# Approximate values from a learned model for possibly hypothetical materials

ML-DFT-HSE06 run on Ba5AsS3 (P-4m2, tetragonal) finished: predicted band gap E_g = 0.00 eV
ML-DFT-HSE06 run on Al2MnSbO8 (Cmmm, orthorhombic) finished: predicted band gap E_g = 0.00 eV
ML-DFT-HSE06 run on Rb2Y2TeO3 (P3m1) finished: predicted band gap E_g = 1.62 eV
ML-DFT-HSE06 run on Y2BiTe2 (P4/nmm) finished: predicted band gap E_g = 0.00 eV
ML-DFT-HSE06 run on Cu2InCrO2Se2 (P4mm, tetragonal) finished: predicted band gap E_g = 0.00 eV
ML-DFT-HSE06 run on ordered Rb0.5Na0.5ScO2 (P63/mmc, hexagonal) finished: predicted band gap E_g = 5.36 eV
ML-DFT-HSE06 run on SnAl2Se4 (I422, tetragonal) finished: predicted band gap E_g = 2.02 eV
ML-DFT-HSE06 run on Rb5Li3Ag2Cl10 (Fdd2) finished: predicted band gap E_g = 4.59 eV
ML-DFT-HSE06 run on CuSnO2 (Pmna) finished: predicted band gap E_g = 2.19 eV
ML-DFT-HSE06 run on BaFe2O6 (P-31m) finished: predicted band gap E_g = 2.30 eV
ML-DFT-HSE06 run on Bi2Al2Ca (R-3m, rhombohedral) finished: predicted band gap E_g = 0.03 eV
ML-DFT-HSE06 run on C14H15BrO4S (P-1, triclinic) finished: predicted band gap E_g = 4.49 eV
ML-DFT-HSE06 run on Mg8Bi2Te5 (P3m1, trigonal) finished: predicted band gap E_g = 1.26 eV
ML-DFT-HSE06 run on MgThSiO (P4/nmm, tetragonal) finished: predicted band gap E_g = 0.12 eV
ML-DFT-HSE06 run on Zn(NH2)F (Pna21) finished: predicted band gap E_g = 5.01 eV
ML-DFT-HSE06 run on Mn2GaScTe6 (P1, triclinic) finished: predicted band gap E_g = 0.00 eV
ML-DFT-HSE06 run on PdHo2BaSe5 (P4/mbm, tetragonal) (remark: 4f levels left out) finished: predicted band gap E_g = 1.31 eV
ML-DFT-HSE06 run on C18H8B2N4Se4 (P-1, triclinic) finished: predicted band gap E_g = 0.98 eV
ML-DFT-HSE06 run on MoSrS4 (I41/a, tetragonal) finished: predicted band gap E_g = 1.68 eV
ML-DFT-HSE06 run on ZrRu2Si (Fm-3m, cubic) finished: predicted band gap E_g = 0.81 eV
ML-DFT-HSE06 run on PbSn2PoTe2 (Pnma) finished: predicted band gap E_g = 0.53 eV
ML-DFT-HSE06 run on ordered Rb4Sr1.5Ca1.5F10 (I4/m, tetragonal) finished: predicted band gap E_g = 8.27 eV
ML-GW (G0W0@r2SCAN) run on Na2SiO3 (Pnma, orthorhombic) finished: predicted band gap E_g = 7.53 eV
ML-G0W0 with spin-orbit coupling run on ReInO5 (P43, tetragonal) finished: predicted band gap E_g = 4.73 eV
ML-DFT-HSE06 run on URb2Cs3O6 (C2/m, monoclinic) finished: predicted band gap E_g = 3.44 eV
ML-DFT-HSE06 run on Ga3AuSe5 (R3, rhombohedral) finished: predicted band gap E_g = 1.60 eV
ML-DFT-HSE06 run on PdPa2Se6 (C2/m, monoclinic) finished: predicted band gap E_g = 0.20 eV
ML-DFT-HSE06 run on VCa5P4 (P1, triclinic) finished: predicted band gap E_g = 0.91 eV
ML-DFT-HSE06 run on BaTi2F10 (C2/c) finished: predicted band gap E_g = 6.27 eV
ML-DFT-HSE06 run on B2In2O7 (Pmc21) finished: predicted band gap E_g = 3.76 eV
ML-DFT-HSE06 run on MgB12H12 (R-3m, rhombohedral) finished: predicted band gap E_g = 6.47 eV
ML-GW (G0W0@r2SCAN) run on Gd2PbO4 (Pnma, orthorhombic) finished: predicted band gap E_g = 4.08 eV